Surrogate-model predictions

Formula	Symmetry	Case	Functional	Result
GeO2	P42/mnm	Cd migration by the vacancy mechanism, rutile, on Ge's site, paired with a vacancy of Ge, charge -6	ML-estimated r2SCAN	long-range migration barrier 2.42 eV
TiN	-	S on Ti moving with a neighbouring V_Ti, rock-salt	ML-predicted r2SCAN	rate-limiting migration barrier 4.01 eV
α-quartz SiO2	-	interstitially diffusing Ag, q = +2	surrogate r2SCAN	energy barrier for diffusion (excluding formation) 0.17 eV
Y2O3	Ia-3	Pd atom at an interstitial site [+3], bixbyite	ML-predicted r2SCAN	rate-limiting migration barrier 1.63 eV
SiC	F-43m	Mo hopping via vacancies, 3C, on Si's site, paired with a vacancy of Si, charge 0	ML-estimated r2SCAN	hopping barrier for long-range diffusion 5.11 eV
Al2O3	R-3c	migration of interstitial phosphorus, corundum, charge +1	ML-predicted r2SCAN	migration enthalpy 1.98 eV
Si	-	0 state of Ti on the Si site paired with a Si vacancy, diamond-cubic	ML-estimated r2SCAN	long-range migration barrier 1.75 eV
HfO2	P21/c	Te migration by the interstitial mechanism, monoclinic, charge +2	estimated HSE06	migration energy 2.35 eV
ZnTe	-	Mo atom at an interstitial site, q = 0, zinc-blende	ML-predicted HSE06	energy barrier for diffusion (excluding formation) 1.06 eV